About these data: all values are estimated by a machine-learned model of the named method and are neither calculated nor measured. Some random noise has been added.

Applied to the P-on-Si substitution at the buried interface of Ir2Si-covered Si(111) (remark: an idealized interface), ML-estimated r2SCAN meta-GGA gives the segregation energy (final minus initial energy as the dopant leaves the semiconductor interior for the best interface site) as about -0.94 eV.
The ML-estimated HSE06 hybrid DFT value of the binding energy (positive if they attract) (between neutral defects) for a B atom occupying a Ge lattice site adjacent to B at an interstitial site in zinc-blende Si₀.₅Ge₀.₅ (F4̄3m, an ordered alloy) is 2.62 eV.
The ML-estimated r2SCAN meta-GGA prediction for the solute segregation energy (energy with the dopant at its preferred interface site less that with it in the semiconductor) of an extra Mn atom between lattice sites at the interface of Si(111) with an overlayer of Er5Si3 (remark: an idealized interface) is -1.72 eV.
The ML-estimated HSE06 hybrid DFT functional places the complex binding energy (energy released on pairing) for neutral defects for interstitial Hf next to interstitial Na in Si2N2O (Cmc21) at about 0.8 eV.
